We used a machine-learned model to estimate what the named method would give for every value below; these are not calculations or measurements. Some random noise has been added.

With ML-estimated r2SCAN, the minimum segregation energy (interface minus semiconductor interior, at the most favourable site) for an extra Mn atom between lattice sites at the Si(111) face beneath a layer of Al (remark: an idealized interface) is -2.2 eV.
The table lists the ML-estimated HSE06 binding energy (neutral pair relative to its separate neutral parts, positive if bound) for a pair of adjacent defects in monolayer MoS2 comprising the Te-on-S substitution and substitutional O on the S site as 0.6 eV.
For a vacant site bordered by two Te and two Mg in substitutional positions in Ge (remark: all defects neutral), ML-estimated HSE06 gives the overall binding energy as 7.2 eV.
Evaluating the segregation energy per dopant atom for a substitutional Sn atom at the buried interface of ScB12-covered Si(001) (remark: an idealized interface) with ML-estimated r2SCAN gives about -0.8 eV.
The ML-estimated HSE06 functional places the pair binding strength (energy by which the neutral pair lies below its separate neutral constituents) for Hf occupying one Si site in the first coordination shell of interstitial Mn in SiGe, ordered as zinc blende (the real alloy is random) at 1.06 eV.
The ML-estimated r2SCAN impurity-modified work of separation for an interface holding Zr at 1/3 monolayer coverage between Pd(001) and RuO2(100) (rutile structure) (remark: not checked against measurements) is 1.6 J/m2.
At the ML-estimated HSE06 level, the defect-pair binding energy (all species neutral, positive for attraction) for a defect pair in rhombohedral LaAlO3 with the Ti interstitial next to a single Re atom replacing Al is about 1.92 eV.
ML-estimated HSE06 predicts the pair binding energy (energy of the isolated neutral defects minus that of the neutral pair) for TiO2 (I41/amd) with the vanadium interstitial sitting right next to F on the O sublattice to be 0.11 eV.
For S on the Si sublattice placed at the La-on-Si(111) interface (remark: an idealized interface), the dopant segregation energy (positive if the dopant prefers the semiconductor interior to every interface site) expected from ML-estimated r2SCAN is -1.5 eV.
According to ML-estimated r2SCAN, the energy of segregation (dopant at the optimal interface site minus dopant in the semiconductor) for a substitutional Te atom at an interface site in the V5Si3 (relaxed from COD 1539602)/SiGe(001) stack (remark: an idealized interface) equals -2.88 eV.
This section concerns the vacancy-centred As2V cluster in Ge after capturing W at an interstitial site, whose incremental binding energy (separate cluster and interstitial minus the combined complex, all neutral) in ML-estimated HSE06 is about 2.8 eV.
The table lists the ML-estimated r2SCAN+rVV10 relaxed separation work (lower of the values for leaving the impurity on the film or on the substrate) for the Tl(0001)/SnO2-ended BaSnO3(001) (cubic perovskite structure) stack with 5.9 atoms/nm² of O between the layers (remark: this method failed a lab check: a work of adhesion's change between two substrates) as 0.8 J/m2.
With ML-estimated HSE06, the binding energy (separated minus paired, all defects neutral) for GaP with a single B atom replacing Ga sitting right next to a vacant P site is 0.9 eV.
ML-estimated HSE06 defect-pair binding energy (all species neutral, positive for attraction) for the Cd_W substitutional defect adjacent to an adsorbed Mo atom in monolayer WSe2: about 2.4 eV.
The short answer is that the ML-estimated HSE06 defect-defect binding energy for the Pt-on-W substitution with a single Br atom replacing Se as its nearest neighbour in monolayer WSe2 (remark: all defects neutral) is 2.78 eV.
Our ML-estimated HSE06 estimate of the interstitial trapping energy (energy before capture minus energy after, neutral charge states throughout) for the defect in silicon made by adding one Pd atom in an interstitial position to a cluster of one As substituted next to a vacancy is 3.90 eV.
Result for the nearest-neighbour pair of substitutional Sr on the Ge site and substitutional Fe in germanium (remark: all defects neutral), ML-estimated HSE06 level, defect-defect binding energy: 1.6 eV.
